Estimates from a network trained on simulations for materials that may not exist

compound, functional, remark, ΔE_c (second layer relative to the first layer) [eV]
BiGaO3/KTaO3 heterostructure grown on PrScO3(001), an ML model of a dielectric-dependent hybrid with spin–orbit coupling, this method failed a lab check, -0.04
β-Al0.5In0.5GaO3/β-AlIn0.5Ga0.5O3 on β-Al0.75Ga1.25O3(−201), an ML model of a dielectric-dependent hybrid with spin–orbit coupling, this method failed a lab check, 0.19
La0.5Bi0.5InO3/PbHfO3 heterostructure grown on PbZr0.75Sn0.25O3(001), an ML model of a dielectric-dependent hybrid with spin–orbit coupling, this method failed a lab check, -0.30
PbTiO3/Ba0.5Pb0.5Sn0.25Ti0.75O3 heterostructure grown on SrTiO3(001), an ML model of a dielectric-dependent hybrid with spin–orbit coupling, this method failed a lab check, -0.08
Ba0.5Ca0.5HfO3/BaTiO3 heterostructure grown on PbZr0.5Sn0.5O3(001), an ML model of a dielectric-dependent hybrid with spin–orbit coupling, this method failed a lab check, -2.15
NaTa0.25Nb0.75O3/KTaO3 on KTa0.75Nb0.25O3(001), an ML model of a dielectric-dependent hybrid with spin–orbit coupling, this method failed a lab check, 0.32
β-Al0.25In0.25Ga1.5O3/β-Al1.25Ga0.75O3 heterostructure grown on β-Ga2O3(−201), an ML model of a dielectric-dependent hybrid with spin–orbit coupling, this method failed a lab check, 0.90
CaTi0.75Ge0.25O3/K0.5Ag0.5TaO3 on SrTiO3(001), an ML model of a dielectric-dependent hybrid with spin–orbit coupling, this method failed a lab check, -0.20
PbZrO3/LaSc0.25Y0.75O3 heterostructure grown on LaInO3(001), an ML model of a dielectric-dependent hybrid with spin–orbit coupling, this method failed a lab check, 2.58
β-Ga2O3/β-Al1.25Ga0.75O3 heterostructure grown on β-Ga2O3(001), an ML model of a dielectric-dependent hybrid with spin–orbit coupling, this method failed a lab check, 1.09
CaSnO3/Ba0.5Pb0.5HfO3 heterostructure grown on PrScO3(001), an ML model of a dielectric-dependent hybrid with spin–orbit coupling, this method failed a lab check, 0.57
Y0.5Bi0.5Al0.5Lu0.5O3/SrSn0.5Ti0.5O3 heterostructure grown on GdScO3(001), an ML model of a dielectric-dependent hybrid with spin–orbit coupling, this method failed a lab check, -0.16
SrSnO3/Sr0.5Pb0.5SnO3 heterostructure grown on BiInO3(001), an ML model of a dielectric-dependent hybrid with spin–orbit coupling, this method failed a lab check, 0.11
β-In0.25Ga1.75S3/β-AlGaO3 on β-Ga2O3(001), an ML model of a dielectric-dependent hybrid with spin–orbit coupling, this method failed a lab check, 0.91
BiGa0.75Sc0.25O3/LaAl0.25Sc0.75O3 heterostructure grown on K0.5Na0.5Nb0.5Sb0.5O3(001), an ML model of a dielectric-dependent hybrid with spin–orbit coupling, this method failed a lab check, 1.96
KTa0.25Sb0.75O3/CaZrO3 on SrHf0.25Ti0.75O3(001), an ML model of a dielectric-dependent hybrid with spin–orbit coupling, this method failed a lab check, 3.42
β-In0.25Ga1.75O3/β-Al1.25Ga0.75O3 on β-Al0.75Ga1.25O3(010), an ML model of a dielectric-dependent hybrid with spin–orbit coupling, this method failed a lab check, 1.64
β-Al0.5In0.5GaO3/β-Al0.25In0.25Ga1.5O3 on β-In0.25Ga1.75O3(−201), an ML model of a dielectric-dependent hybrid with spin–orbit coupling, this method failed a lab check, -0.06
Sr0.5Pb0.5TiO3/LaScO3 heterostructure grown on KNb0.5Sb0.5O3(001), an ML model of a dielectric-dependent hybrid with spin–orbit coupling, this method failed a lab check, 2.60
BiGaO3/Ba0.5Pb0.5Hf0.25Ge0.75O3 heterostructure grown on LaAl0.75Ga0.25O3(001), an ML model of a dielectric-dependent hybrid with spin–orbit coupling, this method failed a lab check, -0.42
β-AlGaO3/β-Al1.5Ga0.5O3 heterostructure grown on β-Al0.75Ga1.25O3(001), an ML model of a dielectric-dependent hybrid with spin–orbit coupling, this method failed a lab check, 0.39
β-In0.25Ga1.75O3/β-Al0.25In0.25Ga1.5O3 on β-Al0.5Ga1.5O3(001), an ML model of a dielectric-dependent hybrid with spin–orbit coupling, this method failed a lab check, 0.18
K0.5Na0.5Ta0.5Nb0.5O3/BaSn0.25Ti0.75O3 heterostructure grown on BaTiO3(001), an ML model of a dielectric-dependent hybrid with spin–orbit coupling, this method failed a lab check, 0.12
β-Al0.25In0.5Ga1.25O3/β-Al1.5Ga0.5O3 heterostructure grown on β-Al0.75Ga1.25O3(001), an ML model of a dielectric-dependent hybrid with spin–orbit coupling, this method failed a lab check, 1.61
KNbO3/KTa0.5Nb0.5O3 on PbSn0.25Sr0.75O3(001), an ML model of a dielectric-dependent hybrid with spin–orbit coupling, this method failed a lab check, 0.27
Sr0.5Pb0.5Sn0.5Ti0.5O3/KTaO3 heterostructure grown on SrSnO3(001), an ML model of a dielectric-dependent hybrid with spin–orbit coupling, this method failed a lab check, -0.81
Sr0.5Ca0.5Zr0.75Sn0.25O3/Sr0.5Pb0.5ZrO3 heterostructure grown on PbZr0.75Sn0.25O3(001), an ML model of a dielectric-dependent hybrid with spin–orbit coupling, this method failed a lab check, -0.50
β-Al1.5Ga0.5O3/β-Ga2O3 on β-Ga2O3(001), an ML model of a dielectric-dependent hybrid with spin–orbit coupling, this method failed a lab check, -1.27
K0.5Na0.5Ta0.75Nb0.25O3/BiGa0.75In0.25O3 on SrTiO3(001), an ML model of a dielectric-dependent hybrid with spin–orbit coupling, this method failed a lab check, 0.68
KTaO3/La0.5Bi0.5ScO3 heterostructure grown on SrHf0.5Sn0.5O3(001), an ML model of a dielectric-dependent hybrid with spin–orbit coupling, this method failed a lab check, 0.91
SrHfO3/Sr0.5Ca0.5Zr0.75Ti0.25O3 heterostructure grown on BiInO3(001), an ML model of a dielectric-dependent hybrid with spin–orbit coupling, this method failed a lab check, -1.53
β-Al1.5In0.5O3/β-AlIn0.25Ga0.75O3 heterostructure grown on β-Al0.5In0.5GaO3(010), an ML model of a dielectric-dependent hybrid with spin–orbit coupling, this method failed a lab check, -0.23